# Predictions of a model fitted to DFT for known or invented materials (not calculations)

We ran ML-r2SCAN+rVV10 with HSE06 band edges on a film of ScPt3(100) on Ta3I7(110) (remark: this method failed a lab check) and found that its electron barrier is 0.6 eV.

We ran ML-r2SCAN+rVV10 on Sr4As (space group Pm-3m) and found that its plasma frequency is 1.7 eV.